Machine-learning estimates for possibly hypothetical materials:

According to ML-DFT (r2SCAN), AlZr<sub>2</sub> (No. 194) has an energy of formation of -0.37 eV per atom. At the ML-HSE06 with spin–orbit coupling level, the junction between CdS and Zn<sub>0.6875</sub>Cd<sub>0.3125</sub>S<sub>0.25</sub>Te<sub>0.75</sub> grown on CdS(001) (remark: this method failed a lab check) shows an electron barrier from the first layer into the second of 0.77 eV. According to ML-DFT (r2SCAN), VLaN<sub>3</sub> (No. 8) has a mean electron mass of 1.62 electron masses. According to ML-hybrid DFT (HSE06), the (001) face of MgSi<sub>2</sub>C<sub>12</sub> (No. 62) (from the bulk band edges) has an ionization potential of 4.63 eV. At the ML-r²SCAN+U+rVV10 and HSE06 level, C4H20MnN2O10S2 (P-1) shows an electronic permittivity of 2.43. According to ML-DFT (r2SCAN), MnSrSiO<sub>5</sub> (No. 64) has a bulk modulus of 151 GPa. At the ML model of a learned potential level, non-crystalline As<sub>14</sub>Ge<sub>34</sub>Se<sub>52</sub> shows a density of 4.41 g/cm³. At the ML-DFT (r2SCAN) level, Pd<sub>8</sub>Mn<sub>2</sub>P (No. 71) shows a plasma frequency of 3.56 eV.